# Machine-learning estimates for real and hypothetical materials

According to ML-r2SCAN, AlGe$_6$Zr in Pmma has a plasma frequency of 3.64 eV.
At the ML-r2SCAN+rVV10 level, Sr2Al4Bi3Sb in P-4m2 shows a plasma frequency of 4.70 eV.
At the ML-r2SCAN level, CaNi$_{10}$Sr in Pmmm shows a plasma frequency of 4.00 eV.
According to ML-r2SCAN, Mg2Ir3PdTe4 in P-4m2 has a plasma frequency of 3.40 eV.
According to ML-r2SCAN, Al$_6$Fe$_4$Ir$_2$Y$_3$ in Pm has a plasma frequency of 2.00 eV.
At the ML-r2SCAN level, B2 AgY shows a plasma frequency of 5.24 eV.
According to ML-r2SCAN, LaMn$_3$Si$_2$ in P6/mmm has a plasma frequency of 2.82 eV.
At the ML-r2SCAN level, Cu$_2$Sn$_3$Y$_3$ in Cmcm shows a plasma frequency of 2.48 eV.